ML estimates for materials that may not exist (not calculations)

Tb16N4Br23 in C2/m, (100) surface; ML-r²SCAN+rVV10; work function Φ: 3.3 eV
Ti$_4$W$_2$Al$_3$C$_3$(1 1 $\bar{1}$) slab in C2/c; ML-DFT (r2SCAN); work function Φ: 4.0 eV
La$_2$Pd$_3$P(11$\bar{2}$3) slab in R$\bar{3}$m; ML-DFT (r2SCAN); work function Φ: 2.9 eV
Zr$_4$NiGe(2 0 1) slab in P4/mcc; ML-DFT (r2SCAN); work function Φ: 3.8 eV
CaLaNiN2 in Pnma, (102) surface; ML-DFT (PBEsol); work function Φ: 2.5 eV
Ho3Mg6Te2S11 in P-3m1, (10-13) surface; ML-r²SCAN+D3; work function Φ: 4.9 eV
Ca$_2$Th$_3$P$_4$(0001) slab in R$\bar{3}$m; ML-DFT (r2SCAN); work function Φ: 3.1 eV
KCo$_3$Ga$_4$(1 0 3) slab in P4/mmm; ML-DFT (r2SCAN); work function Φ: 3.5 eV